Surrogate-model predictions

{"formula": "TiGe2(010)/CsS(010) interface", "xc": "ML-r²SCAN+rVV10", "remark": "this method failed a lab check: work of separation", "work of separation [J/m²]": 0.78}
{"formula": "ZnGa2Te4(100)/Cu3TaTe4(100) interface", "xc": "ML-r²SCAN+rVV10", "work of separation [J/m²]": 0.44}
{"formula": "ZrH2(101)/HoTe(100) interface", "xc": "ML-r²SCAN+rVV10", "work of separation [J/m²]": 1.23}
{"formula": "PdCu3(100)/Pb2ZrTiO6(110) [perovskite (100)] interface", "xc": "ML-r²SCAN+rVV10", "remark": "this method failed a lab check: work of separation", "work of separation [J/m²]": 1.49}
{"formula": "GdAlO3(100)/RhF3(01-12) interface", "xc": "ML-r²SCAN+rVV10", "work of separation [J/m²]": 2.43}
{"formula": "Pm-3m ZrRh3(110) on P-3m1 Sc2C(0001)", "xc": "ML-r²SCAN+rVV10", "work of separation [J/m²]": 3.93}
{"formula": "In2S3(001)/La2Sn2O7(100) interface", "xc": "ML-r²SCAN+rVV10", "work of separation [J/m²]": 0.86}
{"formula": "ThRh3(100)/SrSnO3(010) interface", "xc": "ML-r²SCAN+rVV10", "remark": "this method failed a lab check: work of separation", "work of separation [J/m²]": 3.54}
{"formula": "Y(0001)/N-ended TaN(10−12) (tungsten carbide type)", "xc": "ML-r²SCAN+rVV10", "remark": "this method has passed no lab check, and failed one on pairs that react", "work of separation [J/m²]": 3.93}
{"formula": "CuSe2(010)/SnNb2O6(100) interface", "xc": "ML-r²SCAN+rVV10", "remark": "this method failed a lab check: work of separation", "work of separation [J/m²]": 0.3}
{"formula": "CuAu(110)/IrO2(100) interface", "xc": "ML-r²SCAN+rVV10", "work of separation [J/m²]": 2.04}
{"formula": "CdZnTe2(112) [zincblende (110)]/Ag2MoO4(110) interface", "xc": "ML-r²SCAN+rVV10", "work of separation [J/m²]": 0.72}
{"formula": "Al3Sc(111) on MoO2(100) (tugarinovite structure)", "xc": "ML-r²SCAN+rVV10", "remark": "this method has passed no lab check, and failed one on pairs that react", "work of separation [J/m²]": 2.12}
{"formula": "Pmn21 Ag3PSe4(010) on P-421m BaS3(100)", "xc": "ML-r²SCAN+rVV10", "work of separation [J/m²]": 0.62}
{"formula": "Pm(0001)/SrZnO2(100) interface", "xc": "ML-r²SCAN+rVV10", "remark": "this method failed a lab check: work of separation", "work of separation [J/m²]": 1.93}
{"formula": "Os(0001)/FeB-type TiSi(210)", "xc": "ML-r²SCAN+rVV10", "remark": "this method has passed no lab check, and failed one on pairs that react", "work of separation [J/m²]": 4.57}